Estimates for ideal, clean interfaces

{"compound": "lithium telluride (110)/tin dioxide (100)", "method": "ML-estimated r²SCAN+rVV10", "work of separation per unit area [J/m2]": 1.2}
{"compound": "barium stannate (100)/chromium sulfide bromide (001)", "method": "ML-estimated r²SCAN+rVV10", "work of separation per unit area [J/m2]": 0.3}
{"compound": "Mo5Ge3(110)/holmium nitride (100)", "method": "ML-estimated r²SCAN+rVV10", "remark": "this method failed a lab check: work of separation", "work of separation per unit area [J/m2]": 2.5}
{"compound": "triiron aluminide (110)/silica(100) (I-42d)", "method": "ML-estimated r²SCAN+rVV10", "remark": "this method failed a lab check: work of separation", "work of separation per unit area [J/m2]": 2.4}